Compound; Symmetry; Functional; Long-wavelength limit of the optical refractive index n∞
BSCl; P321; ML-r2SCAN+U+rVV10 shifted to the HSE06 gap; 1.95